Q: What does ML-r2SCAN+rVV10 give for amorphous As17Mg12Te46Ag25 (remark: a learned potential made the glass)?
A: The mass density (ρ) is 6.18 g cm⁻³.

Task: estimate the ML-DFT-PBEsol result for the AlMnTi(11-20) surface [P3m1].
Answer: γ_surf 2.32 J/m^2

Task: estimate the ML-r2SCAN+rVV10 result for the KP2S6Sm(100) surface [P21] (from the bulk band edges) (remark: 4f levels left out).
Answer: valence band maximum below the vacuum level 5.80 eV

Task: estimate the ML-r2SCAN+rVV10 with HSE06 band edges result for P63/mmc MoSe2(0001) on P42/mnm TiO2(100).
Answer: valence band lineup (MoSe2 measured from TiO2) 2.72 eV

Task: estimate the ML-DD-RSH-CAM result for a zinc interstitial in silver metagermanate (Ag2GeO3) [P212121] (remark: further charges may be stable).
Answer: charge-state transition level (+/0) referenced to the VBM 1.98 eV

Q: What does ML-DFT-PBEsol give for the (012) surface of Ga7Al3 [Immm]?
A: The γ_surf is 0.62 J/m^2.

Q: What does ML-hybrid DFT (HSE06) give for rhodium at the strontium position in CdS4Sr2Zn [I-42m] (remark: further charges may be stable)?
A: The charge-state transition level (0/-) referenced to the VBM is 1.82 eV.

Task: estimate the ML-GW (G₀W₀@r2SCAN) result for SbMnO4 [C2/m].
Answer: predicted energy gap 2.55 eV